Surrogate-model predictions

surrogate HSE06 predicts that Bi on Si's site next to interstitial Li in diamond cubic Si (Fd-3m) has a binding energy Eb (Bi_{Si}^× + Li_{i}^• → (Bi_{Si}–Li_{i})^•, positive = bound) of -0.03 eV. ML-HSE06 gives the (B_{Si}–Ni_{C}) defect complex in 4H-SiC a binding energy Eb (B_{Si}′ + Ni_{C}^• → (B_{Si}–Ni_{C})^×, positive = bound) of 2 eV. estimated HSE06 predicts that S on O's site next to Si on Be's site in wurtzite BeO (P63mc) has a binding energy Eb (S_{O}^× + Si_{Be}^•• → (S_{O}–Si_{Be})^••, positive = bound) of 0.36 eV. surrogate HSE06 gives La on Ca's site next to P on F's site in CaF2 (Fm-3m) a binding energy Eb (neutral pair from neutral constituents, positive = bound) of 4.95 eV. surrogate HSE06 gives the (Fe_{Al}–Mn_{i}) defect complex in α-Al2O3 (No. 167) a binding energy Eb (Fe_{Al}^× + Mn_{i}^•• → (Fe_{Al}–Mn_{i})^••, positive = bound) of 0.54 eV. ML-estimated HSE06 predicts that the (C_{Hf}–Cd_{Hf}) defect complex in Hf1 O2 (No. 29) has a binding energy Eb (C_{Hf}^••• + Cd_{Hf}^× → (C_{Hf}–Cd_{Hf})^•••, positive = bound) of 1.23 eV. surrogate HSE06 gives the (Fe_{Al}–Hf_{Al}) defect complex in wurtzite AlN (No. 186) a binding energy Eb (neutral pair from neutral constituents, positive = bound) of 2.41 eV. estimated HSE06 gives the (Mg_{Ga}–Si_{In}) defect complex in CuAu-type In0.5Ga0.5As (an ordered alloy) a binding energy Eb (neutral pair from neutral constituents, positive = bound) of 1 eV. ML-estimated HSE06 predicts that the (Al_{B}–Al_{B}) defect complex in cubic BAs has a binding energy Eb (EF at the VBM, positive = bound) of -0.14 eV. surrogate HSE06 gives the (Al_{Zr}–W_{Zr}) defect complex in monoclinic ZrO2 (No. 14) a binding energy Eb (EF at the CBM, positive = bound) of -0.07 eV. ML-predicted HSE06 gives the (Te_{N}–C_{i}) defect complex in β-Si3N4 a binding energy Eb (Te_{N}^• + C_{i}^•• → (Te_{N}–C_{i})^•••, positive = bound) of -0.74 eV. ML-HSE06 predicts that B on Zn's site next to Be on Zn's site in zinc-blende ZnSe (F-43m) has a binding energy Eb (neutral pair from neutral constituents, positive = bound) of 0.07 eV. surrogate HSE06 predicts that the (S_{N}–Ti_{Ga}) defect complex in wurtzite GaN has a binding energy Eb (S_{N}^• + Ti_{Ga}^× → (S_{N}–Ti_{Ga})^•, positive = bound) of 0.29 eV. surrogate HSE06 gives Ta on La's site next to interstitial H in hexagonal La2O3 (P-3m1) a binding energy Eb (Ta_{La}^• + H_{i}′ → (Ta_{La}–H_{i})^×, positive = bound) of 0.56 eV. ML-HSE06 predicts that Be on Zr's site next to C on Zr's site in HfZrO4 (Pc) (an ordered alloy) has a binding energy Eb (neutral pair from neutral constituents, positive = bound) of 1.47 eV. ML-estimated HSE06 gives the (N_{O}–Si_{Al}) defect complex in rhombohedral perovskite LaAlO3 a binding energy Eb (N_{O}′ + Si_{Al}^• → (N_{O}–Si_{Al})^×, positive = bound) of 0.48 eV. estimated HSE06 gives the (In_{Si}–Mn_{Si}) defect complex in sinoite (Si2N2O) a binding energy Eb (In_{Si}′ + Mn_{Si}^× → (In_{Si}–Mn_{Si})′, positive = bound) of 0.19 eV. surrogate HSE06 predicts that the (O_{Si}–H_{i}) defect complex in zinc-blende Si0.5Ge0.5 (No. 216) (an ordered alloy) has a binding energy Eb (EF at midgap, positive = bound) of 1.65 eV. ML-HSE06 predicts that the (Ba_{In}–Mg_{In}) defect complex in c-In2O3 has a binding energy Eb (Ba_{In}′ + Mg_{In}′ → (Ba_{In}–Mg_{In})′′, positive = bound) of -0.24 eV. surrogate HSE06 predicts that the (F_{i}–Mn_{i}) defect complex in 2H-MoS2 has a binding energy Eb (F_{i}′ + Mn_{i}^•• → (F_{i}–Mn_{i})^•, positive = bound) of 0.91 eV. estimated HSE06 gives the (Ca_{Ga}–Hf_{In}) defect complex in Ga1 In1 O4 Zn1 (No. 10) (an ordered alloy) a binding energy Eb (Ca_{Ga}^× + Hf_{In}^• → (Ca_{Ga}–Hf_{In})^•, positive = bound) of 0.21 eV. estimated HSE06 gives the (Li_{In}–Zn_{In}) defect complex in zinc-blende InP (No. 216) a binding energy Eb (neutral pair from neutral constituents, positive = bound) of 0.53 eV. surrogate HSE06 predicts that the (Al_{Sc}–Ti_{Sc}) defect complex in cubic Sc2O3 (No. 206) has a binding energy Eb (neutral pair from neutral constituents, positive = bound) of 0.07 eV. ML-predicted HSE06 gives the (Ge_{Ga}–Se_{O}) defect complex in beta-Ga2O3 (No. 12) a binding energy Eb (Ge_{Ga}^• + Se_{O}^•• → (Ge_{Ga}–Se_{O})^•••, positive = bound) of -0.97 eV.